Machine-learning estimates, not calculations

When the Sc_Hf-Se_O complex in monoclinic HfO2 (P21/c) is calculated with ML-predicted HSE06 (remark: shallow levels aren't counted), the +1/-1 ionization level above the VBM is 2.19 eV. We ran ML-estimated HSE06 on the Sr_Zr-Co_i complex in m-ZrO2 (remark: shallow levels aren't counted) and found that its location of ε(-2/-3) above the valence band edge is 5.13 eV.